Surrogate-model predictions

At the estimated r2SCAN+rVV10 level, Nb₃Sn(100) on top of Zr₃Te(110) shows a work of separation of 3.61 J/m².

According to estimated r2SCAN+rVV10, Pmmn Cu3Sn(021) on Pnnm Zr2Se(010) has a work of separation of 2.49 J/m².

According to estimated r2SCAN+rVV10, AgMg(110)/ScPO₄(100) (remark: this method failed a lab check: a work of adhesion's change between two substrates) has a work of separation of 0.78 J/m².

At the estimated r2SCAN+rVV10 level, CrSBr(001) on top of SnO₂(110) shows a work of separation of 0.26 J/m².

According to estimated r2SCAN+rVV10, YZn(110) on top of ZrTe₂(0001) has a work of separation of 1.54 J/m².

According to estimated r2SCAN+rVV10, Fe₄N(100) on top of Bi₂Te₃(0001) (remark: this method failed a lab check: work of separation) has a work of separation of 2.07 J/m².

At the estimated r2SCAN+rVV10 level, Cmc21 MoP2(010) on P-31m CdAs2O6(10-10) (remark: this method failed a lab check: work of separation) shows a work of separation of 2.03 J/m².

According to estimated r2SCAN+rVV10, HoTl(110) on top of InSb(110) (remark: this method failed a lab check: work of separation) has a work of separation of 1.37 J/m².

At the estimated r2SCAN+rVV10 level, AlSb(111)A on top of GaSb(111)A shows a work of separation of 1.66 J/m².

According to estimated r2SCAN+rVV10, I41/amd Mo2N(001) on Pm-3m LiTl(100) has a work of separation of 1.85 J/m².

At the estimated r2SCAN+rVV10 level, RuO₂(110) on top of DyH₂(110) shows a work of separation of 3.4 J/m².

At the estimated r2SCAN+rVV10 level, NbAs(001) on top of hexagonal CdS(11-20) (remark: this method failed a lab check: work of separation) shows a work of separation of 2.32 J/m².